monoclinic rubidium calcium protactinium sulfide (Rb3Ca2PaS6) [C2/m, no. 12] by ML-HSEsol => total (electronic + ionic) dielectric constant 10.0
tetragonal praseodymium tin germanide (PrSn2Ge2) [P4/nmm, no. 129], (104) face by ML-r²SCAN => E_surf 0.45 J/m²
P-3m1 MgBr2(0001) on P-3m1 SrMg2N2(0001) by ML-r2SCAN+rVV10 (remark: this method failed a lab check) => work of separation 0.24 J/m²
monoclinic CaNi(AsO4)(OH) [P2/m, no. 10] by ML-r2SCAN+U => ΔEf -1.91 eV per atom
monoclinic CsCu2I2Cl [P21/m, no. 11] by ML-r2SCAN+rVV10 (remark: without LO-TO splitting) => top zone-centre optical mode 230 cm^-1
orthorhombic YGa intermetallic [Cmcm, no. 63], (010) face by ML-r²SCAN => WF 2.89 eV
monoclinic C12H18N2O4 [P21/c, no. 14] by ML-r2SCAN+rVV10 => effective mass of electrons 5.5 m0
CsLiGa2Te2Cl4 [P1] by ML-HSEsol => estimated electronic band gap 3.66 eV